Values estimated by a neural network (not simulated directly).

According to ML-r²SCAN+U shifted to the HSE06 gap, Mn₄SrO₈ (space group I4₁cd) has a predicted onset above band gap of 0.25 eV.

According to ML-r²SCAN+rVV10 shifted to the HSE06 gap, C₈H₈FNO₂ (space group P2₁/c) has a predicted onset above band gap of 0.05 eV.

According to ML-r²SCAN+rVV10 shifted to the HSE06 gap, C₂₄H₁₂F₈Br₂N₆O₂ (space group P1̄) has a predicted onset above band gap of 0.06 eV.

According to ML-r²SCAN shifted to the HSE06 gap, RbLiZrF6 (space group P-31c) has a predicted onset above band gap of 0.06 eV.